| Crystal | Symmetry | Functional | Surface energy [J/m2] |
|---|---|---|---|
| (110) K2Ta2MoTeS12 surface | C2 | ML-r2SCAN | 0.12 |